Output of a DFT surrogate for materials that may not exist:

ML-PBEsol predicts that Mg3Pt2Al3 [P-62m] has a bulk resistivity at room temperature of 12.6 μΩ cm.

ML-r2SCAN gives Ag2CdGeO4 [I-4, no. 82] a bulk resistivity at room temperature of 74 μΩ cm.

ML-r2SCAN gives Ga35Ge10Pd8Ti7 [Cmmm, no. 65] a bulk resistivity at room temperature of 65 μΩ cm.

ML-r2SCAN gives Ga5Hf2Si3 [P-6m2, no. 187] a bulk resistivity at room temperature of 23.5 μΩ cm.

ML-r2SCAN predicts that NdNiSn [Pnma, no. 62] has a bulk resistivity at room temperature of 73 μΩ cm.

ML-PBEsol predicts that Lu5N4Ni [P63mc, no. 186] has a bulk resistivity at room temperature of 29.4 μΩ cm.

ML-PBEsol gives In7Pd4Rh4Sc4 [C2/m, no. 12] a bulk resistivity at room temperature of 36.6 μΩ cm.

ML-PBEsol with spin–orbit coupling predicts that Zr5Ga3Ge4C [P4/mbm] has a bulk resistivity at room temperature of 79 μΩ cm.

ML-r2SCAN gives PPd5Zn2 [Pbam, no. 55] a bulk resistivity at room temperature of 34.3 μΩ cm.

ML-r2SCAN predicts that Hf2O [Pnnm, no. 58] has a bulk resistivity at room temperature of 27.2 μΩ cm.

ML-r2SCAN predicts that NSn3Zr5 [P63/mcm, no. 193] has a bulk resistivity at room temperature of 77 μΩ cm.

ML-r2SCAN gives Ni3RhSi4 [Pmn21, no. 31] a bulk resistivity at room temperature of 27.5 μΩ cm.